1. interface between LaC2 and diamond(001): ML-r2SCAN with HSE06 band edges (remark: this method failed a lab check) electron barrier 4.3 eV
2. CoSn2 on AlN(10-10): ML-r2SCAN with HSE06 band edges (remark: this method failed a lab check) electron barrier 2.8 eV
3. interface between ZrPt3 and InGaAs2(110): ML-r2SCAN with HSE06 band edges (remark: this method failed a lab check) electron barrier -0.1 eV
4. interface between LaPd3 and GaN(10-10): ML-r2SCAN with HSE06 band edges (remark: this method failed a lab check) electron barrier 1.1 eV